Values estimated by a neural network for possibly hypothetical materials.

[ML-r2SCAN+rVV10 and r2SCAN] In5Sb3Se3 (P2221): longitudinal piezoelectric e constant maximised over direction = 0.16 C/m²
[ML-r2SCAN+rVV10 and r2SCAN] BeGa2SnAs4 (I-4): longitudinal piezoelectric e constant maximised over direction = 0.15 C/m²
[ML-r2SCAN] Mg2B2O5 (P212121): longitudinal piezoelectric e constant maximised over direction = 0.11 C/m²
[ML-r2SCAN+U and HSE06] Nb4HfO12 (P1): longitudinal piezoelectric e constant maximised over direction = 3.81 C/m²
[ML-r2SCAN] SrCr2O7 (P1): longitudinal piezoelectric e constant maximised over direction = 0.23 C/m²
[ML-r2SCAN] LaYSe2F2 (P4mm): longitudinal piezoelectric e constant maximised over direction = 0.24 C/m²
[ML-r2SCAN+rVV10 and r2SCAN] defect chalcopyrite HgAl2Te4: longitudinal piezoelectric e constant maximised over direction = 0.19 C/m²
[ML-r2SCAN] BaGeAl2S6 (P1): longitudinal piezoelectric e constant maximised over direction = 0.66 C/m²
[ML-r2SCAN] BaZn2O3 (Cc): longitudinal piezoelectric e constant maximised over direction = 0.90 C/m²
[ML-r2SCAN] Ca6Zn2In4H15Ir5 (Pca21): longitudinal piezoelectric e constant maximised over direction = 0.42 C/m²
[ML-r2SCAN+rVV10 and r2SCAN] Sr2Ca2BiSbO (I4mm): longitudinal piezoelectric e constant maximised over direction = 0.46 C/m²
[ML-r2SCAN] Zn4B6O12Te (I-43m): longitudinal piezoelectric e constant maximised over direction = 0.05 C/m²